Crystal; Space group; Functional; Result
HfN; Fm3̄m; ML-r²SCAN; direction-averaged coefficient of linear thermal expansion (CLTE) at 300 K 6.7 ppm/K
Eu3(PO4)2; Fdd2; ML-r²SCAN; direction-averaged coefficient of linear thermal expansion (CLTE) at 300 K 12.1 ppm/K
SrLaSn2Sb4P2Pt5; Amm2; ML-r²SCAN, quasi-harmonic to first order; r2SCAN-calculated average linear thermal expansivity at T = 300 K 10.8 ppm/K
NiCoMnW; Amm2; ML-r²SCAN; direction-averaged coefficient of linear thermal expansion (CLTE) at 300 K 9.5 ppm/K
GaVMoC; I4/m; ML-r²SCAN, quasi-harmonic to first order; r2SCAN-calculated average linear thermal expansivity at T = 300 K 7.5 ppm/K
Mn5Cu4B8; Immm; ML-r²SCAN, quasi-harmonic to first order; r2SCAN-calculated average linear thermal expansivity at T = 300 K 10.1 ppm/K
InRhMn₂; P4/mmm; ML-r²SCAN, quasi-harmonic to first order; r2SCAN-calculated average linear thermal expansivity at T = 300 K 14.2 ppm/K
Li6MgO4; P63mc; ML-r²SCAN, quasi-harmonic to first order; r2SCAN-calculated average linear thermal expansivity at T = 300 K 17.5 ppm/K
Ir7Rh7C2N2; P1; ML-r²SCAN; direction-averaged coefficient of linear thermal expansion (CLTE) at 300 K 6.8 ppm/K
Al₃CuSe₅; P1; ML-r²SCAN; direction-averaged coefficient of linear thermal expansion (CLTE) at 300 K 9.0 ppm/K
Sn₃In₂Mn₃Ge₂₀Te₂; P4/mmm; ML-r²SCAN, quasi-harmonic to first order; r2SCAN-calculated average linear thermal expansivity at T = 300 K 10.6 ppm/K
SrSnB₂Se₆; R3̄; ML-r²SCAN; direction-averaged coefficient of linear thermal expansion (CLTE) at 300 K 11.5 ppm/K